Neural-network predictions for real and hypothetical materials (not calculations).

We ran ML-HSE06 with spin–orbit coupling on the In0.5Al0.25Ga0.25As/AlAs1−xPx (x = 0.625) heterojunction on GaAs(001) (remark: this method failed a lab check) and found that its electron barrier from the first layer into the second is -0.03 eV.
When orthorhombic Mo-Rh compound Mo6Rh7 (space group Pbam) is calculated with ML-PBEsol, the shear modulus is 150 GPa.
When triclinic Na2MnCO2F6(001) (space group P-1) is calculated with ML-r²SCAN, the ionization potential is 7.05 eV.
When GaAs(100) [F-43m] on Ca2SnO4(010) [Pbam] is calculated with ML-r²SCAN+rVV10 (remark: this method failed a lab check), the work of separation is 1.65 J/m².